Neither calculated nor measured, every value below is a machine-learned model's estimate of what the named method would find. Some random noise has been added.

The short answer is that the estimated HSE06 pair binding energy for substitutional Ru on the Y site with a single Mo interstitial as its nearest neighbour in Y2O3 (remark: all defects neutral) is about 3.7 eV.
For the first-neighbour pair formed by the Ag-on-Mo substitution and a single Nb adatom in monolayer MoS2, estimated HSE06 gives the neutral complex binding energy as 6.3 eV.
Note on Cu at an interstitial site directly beside one C atom in place of a host O atom in La2O3: neutral complex binding energy with estimated HSE06 is 3.8 eV.
Turning to the nearest-neighbour configuration of the P_O substitutional defect and Na at an interstitial site in GeO2 (P3121), the estimated HSE06 binding energy (neutral pair relative to its separate neutral parts, positive if bound) amounts to 2.8 eV.
Within estimated HSE06, the pairing energy (isolated neutral defects minus neutral pair, positive if bound) for the nearest-neighbour pair of Al at an interstitial site and a single Ru interstitial in wurtzite GaN comes to about 0.8 eV.
The estimated HSE06 result for the neutral complex binding energy of the Cu_i defect and substitutional Bi on the Hf site side by side in monoclinic HfO2 is 1.5 eV.
Question: For O at a site normally held by P in the first coordination shell of the Cr_i defect in GaP, what is the pairing energy (isolated neutral defects minus neutral pair, positive if bound) in estimated HSE06? Answer: 0.94 eV.
Estimated defect-pair binding energy for the nearest-neighbour pair of the Br_O substitutional defect and an extra Zn atom between lattice sites in hafnon, HfSiO4 (remark: all defects neutral) (estimated HSE06): about -1.07 eV.
Turning to Cd on the B sublattice directly beside a single N vacancy in BN (F-43m), the estimated HSE06 neutral complex binding energy amounts to about 7.9 eV.
Q: What is the estimated HSE06 binding energy (drop in energy from two distant neutral defects to one neutral pair) for a defect pair in orthorhombic Si2N2O with the Cl interstitial next to a single Ni atom replacing Si? A: 2.20 eV.
Using estimated HSE06, we find that the neutral-pair binding energy for the 1NN complex of a single vanadium atom replacing Ti with a vacancy on the O sublattice in SrTiO3 is 0.2 eV.
For reference, the estimated HSE06 neutral-pair binding energy (positive when the pair is more stable than its separate neutral parts) for one Na atom in an interstitial position and interstitial Mn on neighbouring sites in β-Ga2O3 is about 1.1 eV.
When Li at an interstitial site and the Mn interstitial on neighbouring sites in 3C-SiC is treated with estimated HSE06, the binding energy (energy released when two neutral defects form a neutral pair) is about 1.01 eV.
What does estimated HSE06 give for the binding energy (separated minus paired, all defects neutral) of the Se_S substitutional defect paired with one Ta atom adsorbed on the sheet at nearest-neighbour distance in monolayer WS2? about -1.0 eV.
